Crystal, Space group, Functional, Imaginary part of the dielectric constant due to interband transitions at 5 eV
La-Cu-Al compound LaCu2Al, P6_3/mmc, ML-r2SCAN, 7.29
PtAuSi (platinum gold silicide), Fmmm, ML-r2SCAN, 7.58
Nb-Ti-Pt compound NbTiPt6, P4/mmm, ML-r2SCAN, 8.40
Tm-Cu-In compound Tm2Cu2In, Cm, ML-r2SCAN, 6.74